Properties predicted by machine learning for possibly hypothetical materials:

[ML-r2SCAN with HSE06 band edges] ErPt3 on AlN(000-1) (remark: this method failed a lab check; 4f levels left out): electron injection barrier = 3.08 eV
[ML-r2SCAN with HSE06 band edges] PtIn₂–F-terminated diamond(111) interface (remark: this method failed a lab check): electron injection barrier = 0.68 eV